Machine-learning estimates, not calculations

We ran ML-predicted r2SCAN+rVV10 on cubic NaI (100) on orthorhombic P (010) and found that its work of separation (WoS) is 0.27 J/m^2.